# A fitted model's guesses

Calculations on the MAX-phase Ti2GaN(10-10)/c-BN(110) contact with ML-r2SCAN+rVV10 with HSE06 band edges (remark: this method failed a lab check) yield an electron barrier height of 2.6 eV. Calculations on substitutional H on the S site in orthorhombic GeIrS (Ima2) with ML-HSE06 (remark: further charges may be stable) yield a (0/+) thermodynamic transition level above the valence band edge of 0.7 eV. Calculations on wurtz-stannite Cu2MgSiS4(010) on top of tetragonal MnO2(110) with ML-r2SCAN+rVV10 (remark: this method failed a lab check) yield a separation work of 1.0 J m⁻². Calculations on the orthorhombic NaSGeN (111) surface (Pnma) (from the bulk band edges) with ML-r2SCAN yield an ionisation energy of 5.4 eV.